a Ti₂CCl₂ contact to WSSe monolayer (Se side down) was studied in ML-r²SCAN+rVV10, where its unrelaxed work of separation W_sep equals 0.29 J/m².
Within ML-DFT-r2SCAN, SrZr₉CuTe₅ [C222] (remark: without LO-TO splitting) is found to have a highest optical phonon frequency at Γ of 239 cm-1.
Within ML-r²SCAN+U, MgMnSiO₅ (100) [C2/c] is found to have an E_vac − E_VBM of 7.02 eV.
Ba₂Na₂PoBiAt [Pmmm] (temperature: 300 K) was studied in ML-DFT-r2SCAN, where its isotopically pure κph equals 0.91 W/m·K.
Within ML-r²SCAN+rVV10, amorphous Al46Ta45Cu9 oxide (remark: a learned potential made the glass) is found to have a gravimetric density of 6.00 g/cm³.
BiY₀.₂₅Al₀.₇₅O₃/SrGeO₃ grown on Ba₀.₅Pb₀.₅GeO₃(001) was studied in an ML model of a dielectric-dependent hybrid + SOC (remark: this method failed a lab check), where its electron barrier from BiAl₀.₇₅Y₀.₂₅O₃ into SrGeO₃ equals -1.69 eV.
TiCd₅Se₅S₂ [P3m1] was studied in ML-r²SCAN+rVV10, where its ΔEf equals -0.80 eV atom⁻¹.
Within an ML model of a dielectric-dependent hybrid + SOC, NaSb₀.₅Ta₀.₅O₃/SrTi₀.₂₅Zr₀.₇₅O₃ grown on AgNbO₃(001) (remark: this method failed a lab check) is found to have an electron barrier from NaTa₀.₅Sb₀.₅O₃ into SrZr₀.₇₅Ti₀.₂₅O₃ of -0.04 eV.
a LuSn gate electrode on amorphous HfO₂, with 4.5 interfacial O atoms per nm² was studied in ML-DFT-r2SCAN (remark: a learned potential made the glass; this method failed a lab check), where its effective work function equals 3.54 eV.
Within ML-r²SCAN+rVV10, tetragonal CoPt(001) deposited on cubic CuI(110) (remark: this method failed a lab check) is found to have a work of interfacial separation of 1.51 J/m².
InP₃ deposited on GaAs(100) was studied in ML-DFT-r2SCAN, where its interfacial energy σ equals 0.76 J/m².
Within ML-r²SCAN with HSE06 band edges, Cr on the Al site (Cr_Al) in Al₂Si₂O₇ [C2/c] (optimal growth conditions for forming the defect) (remark: further charges may be stable) is found to have a formation energy for EF in the middle of the band gap of 0.78 eV.